compound & symmetry & method & nc(589 nm) \\
\hline
GaCl2F & #52 & ML-r²SCAN+rVV10 shifted to the HSE06 gap & 1.65 \\